Calculated results with some random noise added

diamond cubic Si [Fd-3m], S on Si's site next to interstitial N; approximate HSE06; equilibrium binding energy at the valence band's top: 0.53 eV